Learned estimates of DFT results for real and hypothetical materials (not first-principles results).

According to ML-r²SCAN, Ag2Ta4O11 (R-3c) has a vibrational free energy at 100 K of 59.1 meV/atom. According to ML-r²SCAN, Zn2SnSiP4 (I-4, #82) has a vibrational free energy at 100 K of 44.0 meV/atom. At the ML-r²SCAN level, Hg3SrSb2O9 (P-1, #2) shows a vibrational free energy at 100 K of 53.4 meV/atom. At the ML-r²SCAN level, Li2S2O3 (P2_1/c, #14) shows a vibrational free energy at 100 K of 75.6 meV/atom. At the ML-r²SCAN level, Gd2MgTiH2S3O14 (P-1, #2) shows a vibrational free energy at 100 K of 101.9 meV/atom. At the ML-r²SCAN level, In2FeCSe4 (I-42m, #121) shows a vibrational free energy at 100 K of 30.4 meV/atom. According to ML-r2SCAN+U, CsNdW2O8 (P312, #149) has a vibrational free energy at 100 K of 61.1 meV/atom. According to ML-r²SCAN, Pd2Pt5Al (I4/mmm) has a vibrational free energy at 100 K of 20.5 meV/atom.